Estimates for ideal, clean interfaces

| Compound | Method | Remark | Work of separation [J/m²] |
|---|---|---|---|
| Im-3m Mo(100) on Fm-3m Cs2TeBr6(111) | estimated r²SCAN+rVV10 | this method failed a lab check: work of separation | 1.42 |
| AlSb (111)B (F$\bar{4}$3m) covered by WC (11$\bar{2}$0) (P$\bar{6}$m2) | estimated r²SCAN+rVV10 | this method failed a lab check: work of separation | 2.04 |
| Fe (100) (Im$\bar{3}$m) covered by Zr$_5$Al$_3$C (0001) (P6$_3$/mcm) | estimated r²SCAN+rVV10 | - | 3.86 |
| SmSF (001) (P4/nmm) covered by SiO$_2$ (001) (I$\bar{4}$2d) | estimated r²SCAN+rVV10 | - | 1.28 |
| Cu (100) (Fm$\bar{3}$m) covered by Fe$_4$N (100) (Pm$\bar{3}$m) | estimated r²SCAN+rVV10 | - | 3.42 |
| KSmS$_2$ (0001) (R$\bar{3}$m) covered by Ag (110) (Fm$\bar{3}$m) | estimated r²SCAN+rVV10 | this method failed a lab check: work of separation | 0.28 |
| La$_2$BiO$_2$ (101) (I4/mmm) covered by MgAu (110) (Pm$\bar{3}$m) | estimated r²SCAN+rVV10 | - | 1.26 |
| Ge$_2$As$_2$Te$_5$ (0001) (P$\bar{3}$m1) covered by AlN (0001)B (P6$_3$mc) | estimated r²SCAN+rVV10 | - | 0.77 |